# Neural-network predictions for real and hypothetical materials (not first-principles results)

| formula | symmetry | system | method | E_m [eV] |
|---|---|---|---|---|
| Ba3Nb2O8 | C2/c | O migration by the vacancy mechanism, charge: -2, path: the easiest | ML-HSE06 on a learned potential's paths | 0.50 |
| Tl2ZnGeS4 | I-4, No. 82 | migration of the thallium vacancy, ion charge: 1, path: the easiest | ML-r2SCAN on a learned potential's paths | 0.55 |
| Ba2Co3O8 | R-3m, No. 166 | migration of the barium vacancy, ion charge: 2, path: the easiest | ML-r2SCAN on a learned potential's paths | 1.16 |
| Y3InN4 | Pm-3m, No. 221 | nitrogen diffusing interstitially, path: the easiest | ML-r2SCAN on a learned potential's paths | 1.29 |
| NaGaTe2 | I-42d, No. 122 | gallium diffusing interstitially, ion charge: 2, path: the easiest | ML-HSE06 on a learned potential's paths | 0.39 |
| C17H18BrO2P | P-1 | C migration by the vacancy mechanism, charge: 2, path: the easiest | ML-r2SCAN on a learned potential's paths | 1.00 |
| Ti4GeSi3 | P21/m | Si migration by the vacancy mechanism, path: the easiest | ML-r2SCAN on a learned potential's paths | 0.90 |
| ZrTiO3 | P4mm | O migration by the vacancy mechanism, charge: -2, path: the easiest | ML-r2SCAN on a learned potential's paths | 1.04 |
| K3Y2ScO6 | C2/m, No. 12 | migration of the oxygen vacancy, ion charge: -2, path: the easiest | ML-HSE06 on a learned potential's paths | 1.18 |
| HfV3N4 | Pm-3m | N migration by the vacancy mechanism, path: the easiest | ML-r2SCAN on a learned potential's paths | 2.29 |
| ThPtSi3 | I4mm, No. 107 | thorium diffusing interstitially, path: the easiest | ML-r2SCAN on a learned potential's paths | 1.25 |
| InNb3O9 | C2/c, No. 15 | migration of the oxygen vacancy, ion charge: -2, path: the easiest | ML-HSE06 on a learned potential's paths | 0.77 |
| PtPd3 | I4/mmm, No. 139 | palladium diffusing interstitially, path: the easiest | ML-r2SCAN on a learned potential's paths | 0.32 |
| ZnGeP2 | I-42d, No. 122 | migration of the zinc vacancy, ion charge: 2, path: the easiest | ML-HSE06 on a learned potential's paths | 1.51 |
| YMn2Ge2 | I4/mmm | Mn migration by the interstitial mechanism, path: the easiest | ML-r2SCAN on a learned potential's paths | 0.73 |
| Zn5Ge8 | C2/m, No. 12 | migration of the zinc vacancy, ion charge: 2, path: the easiest | ML-r2SCAN+rVV10 on a learned potential's paths | 0.65 |
| BaZn4Se5 | R3m | Zn migration by the vacancy mechanism, charge: 2, path: the easiest | ML-HSE06 on a learned potential's paths | 1.03 |
| LiVO2(OH)2 | P1, No. 1 | migration of the oxygen vacancy, ion charge: -2, path: the easiest | ML-HSE06 on a learned potential's paths | 0.65 |
| YNiAl4 | R-3m, No. 166 | aluminum diffusing interstitially, path: the easiest | ML-r2SCAN on a learned potential's paths | 0.51 |
| Y4RuPt | C2/c | Pt migration by the vacancy mechanism, path: the easiest | ML-r2SCAN on a learned potential's paths | 1.98 |
| Cd2OS | I-42d, No. 122 | oxygen diffusing interstitially, path: the easiest | ML-r2SCAN on a learned potential's paths | 1.01 |
| Cu3LaMo2W2O12 | P1 | Cu migration by the vacancy mechanism, charge: 2, path: the easiest | ML-r2SCAN+U on a learned potential's paths | 1.04 |
| CaSr3Ti4O12 | P4/mmm | O migration by the vacancy mechanism, charge: -2, path: the easiest | ML-r2SCAN on a learned potential's paths | 0.60 |
| CuGa2Se4 | P-42m, No. 111 | selenium diffusing interstitially, path: the easiest | ML-r2SCAN on a learned potential's paths | 0.38 |
| La8Cd15Ge3As6S26 | R-3m | Ge migration by the vacancy mechanism, path: the easiest | ML-r2SCAN on a learned potential's paths | 1.92 |
| Bi2Te3 | C2/m, No. 12 | migration of the tellurium vacancy, path: the easiest | ML-r2SCAN+rVV10 on a learned potential's paths | 0.96 |
| CaBr2 | Pnma, No. 62 | migration of the calcium vacancy, ion charge: 2, path: the easiest | ML-HSE06 on a learned potential's paths | 0.88 |
| LiAg2VS4 | I-4, No. 82 | migration of the vanadium vacancy, ion charge: 1, path: the easiest | ML-HSE06 on a learned potential's paths | 1.07 |
| Ba2IrAu | P21/m, No. 11 | migration of the barium vacancy, path: the easiest | ML-r2SCAN on a learned potential's paths | 0.72 |
| NaScHf2S6 | P-31m, No. 162 | sodium diffusing interstitially, ion charge: 2, path: the easiest | ML-r2SCAN+rVV10 on a learned potential's paths | 0.80 |
| BeS | P63mc, No. 186 | migration of the sulfur vacancy, ion charge: -2, path: the easiest | ML-HSE06 on a learned potential's paths | 2.31 |
| SrC3 | P-1, No. 2 | migration of the carbon vacancy, path: the easiest | ML-r2SCAN on a learned potential's paths | 1.38 |